{"formula": "Ag1 Ga1 O4 Si1", "sg": "No. 82", "case": "Ag_Ga defect", "xc": "ML-r2SCAN with HSE06 band edges", "remark": "further charges may be stable", "transition level ε(0/-) measured from the VBM [eV]": 1.85}
{"formula": "As3 Ge3 Rb1", "sg": "No. 62", "case": "V_Rb defect", "xc": "ML-HSE", "remark": "further charges may be stable", "transition level ε(0/-) measured from the VBM [eV]": 0.04}
{"formula": "As1 Bi2 Na4 S14 Sc5", "sg": "No. 2", "case": "O_Bi defect", "xc": "ML-HSE", "remark": "further charges may be stable", "transition level ε(0/-) measured from the VBM [eV]": 0.65}
{"formula": "Li₁₄H₅C₁₀S₁₆N", "sg": "No. 139", "case": "Sᵢ defect", "xc": "ML-r2SCAN with HSE06 band edges", "remark": "further charges may be stable", "transition level ε(0/-) measured from the VBM [eV]": 2.49}